| crystal | symmetry | method | shear modulus [GPa] |
|---|---|---|---|
| YPaS4 | C2/m | ML-r²SCAN | 17.3 |